Estimates, from a fitted model

For each compound: ML-estimated E_g [eV]; ML-estimated thermal conductivity λ [W m⁻¹ K⁻¹]
Tl6H4S, 1.4 5.4
YbSb2AsO7, 2.7 2.27
Hg0.79Ca0.21Se, 0.8 0.57
BiIn2GdO6, 2.9 1.59
Mn4P2I3, 2.1 1.70
OsFeBa2O6, 1.0 3.50
K2Ge2Hg3S7.98O0.02, 2.7 0.56
Nb0.7Si0.3Se2 (P-3m1), 0.66 1.66
Na2.97Ag0.03FeSe3, 1.3 1.11
Ag0.59Ga0.115Al0.46Sn0.42S2, 2.3 0.71
TaPrSr2O6 (C2/m), 4.4 1.80
Na2Al4Te7, 2.3 1.10
VTiNaO5, 2.6 2.90
CsCe2CuTe2.8Se1.2, 1.2 0.74
Cs0.69Rb0.31SnI3, 1.4 0.293
SrSbClO2, 3.6 1.48
AlFe2O6Tb, 2.0 4.74
Co0.5SePb0.5, 0.57 1.27
Sn0.83Al0.17O2, 4.1 22.9
GaN0.95Sb0.05, 2.3 39.7
Bi2Se2.77S0.23, 0.49 0.77
RuPrO3, 0.33 3.27
C2.82Cl0.18Sb4, 1.2 4.72
Ba5In2Ga6Ni3Se20, 1.6 0.76
Cs2NaFe0.25Co0.75Br6, 2.1 0.63
Na2Sn5Hg3S14, 2.0 0.94
Ga2SiTe3, 1.1 2.06
BiPSe4, 1.3 1.01
Cd0.9991V0.0009Se, 1.8 7.0
Cd0.0143Zn0.6997Ga0.195S, 3.3 5.6
Cl4Li4O3, 4.1 1.79
RbSnKS3, 2.8 0.92